Estimates only: a machine-learned model predicted what each named method would give, and no value below is a calculation or measurement. Some random noise has been added.

The value we adopt for the estimated HSE06 binding energy (positive if they attract) (between neutral defects) of lanthanum on the aluminum site adjacent to interstitial platinum in 2H-aluminum nitride is 0.7 eV.
For a system consisting of the W(110)-on-Pd2Si(10-11) interface carrying 11.7 H atoms per square nanometre (remark: not checked against measurements), the estimated r²SCAN relaxed separation work is 1.4 J m⁻².
Estimated HSE06 | the (Br_{Ge}–Ru_{Si}) defect complex in zinc-blende Si₀.₅Ge₀.₅ (compositionally ordered alloy) | binding energy (positive if they attract) (between neutral defects) | 1.8 eV
Our estimated r2SCAN+rVV10 estimate of the interfacial work of separation for Au(111) bonded to NbSi2(11-21) with 12.9 atoms/nm² of Zr in between (remark: this method has passed no lab check, and failed one on pairs that react) is 4.1 J m⁻².
Within estimated r²SCAN, the interfacial segregation energy (energy at the preferred interface site, taking the semiconductor interior as zero) for Nb6C5 on Si(111) with the Sc_i defect at the interface (remark: an idealized interface) comes to -2.5 eV.
If you need the separation energy per unit area (after relaxation, impurity kept on the side that minimizes the energy) for the Cu3Au(111)/IrO2(110) junction incorporating a sheet density of 4.2e14 C atoms per cm² (remark: this method has passed no lab check, and failed one on pairs that react), estimated r2SCAN+rVV10 gives 2.3 J m⁻².
The table lists the estimated r²SCAN best-site segregation energy for the TaSi2 (CrSi2 type)/Ge(110) heterointerface hosting N on the Ge sublattice (remark: an idealized interface) as -2.5 eV.
